Learned estimates of DFT results for possibly hypothetical materials.

[ML-DFT (r2SCAN)] dichromium carbide (101) surface (P2₁/m): γ_surf = 2.30 J m⁻²